Estimated by a model fitted to DFT

monoclinic ZrO2, As_Zr-Ti_Zr pair
functional: ML-predicted HSE06
binding energy (positive if they attract) (As_Zr(+1) + Ti_Zr(+1) → As_Zr–Ti_Zr(+2)): 0.29 eV